# Learned estimates of DFT results for real and hypothetical materials (not calculations)

| Crystal | Symmetry | Case | Functional | Remark | Result |
|---|---|---|---|---|---|
| Mg2SbN3 | Imm2 | - | an ML model of an optimally tuned hybrid | - | estimated E_g 2.59 eV |
| NbSi₂/GaAs(110) | - | - | ML-r2SCAN | - | interface energy E_int 1.46 J m⁻² |
| SrS3 | P-421m | - | ML-r²SCAN and r²SCAN+rVV10 | - | optical permittivity ε_opt 5.65 |
| trigonal MgBe₈C₃N₂ | #164 | Mg-on-N antisite defect | ML-r²SCAN with HSE06 band edges | further charges may be stable | trap level E_t − E_v (1+/0) 1.41 eV |
| amorphous Y–Ca–Si–O–N (29.3 at.% Y, 11.6 at.% Ca, 5.6 at.% Si, 26.7 at.% O and 26.7 at.% N) | - | - | ML-r²SCAN+rVV10 | a learned potential made the glass | modulus of elasticity 99 GPa |
| monoclinic SrAl₂O₄ | #4 | Mg atom occupying an Al lattice site | ML-HSE06 | further charges may be stable | acceptor ionization energy (0/1−) 1.01 eV |
| tetragonal CaHCl(001)/cubic ZrO₂(110) heterointerface | - | - | ML-r²SCAN+rVV10 with HSE06 band edges | - | E_v(CaHCl) - E_v(ZrO₂) -1.11 eV |
| MgIn12Ga7 | R-3 | - | ML-r2SCAN | - | plasma frequency ω_p 5.29 eV |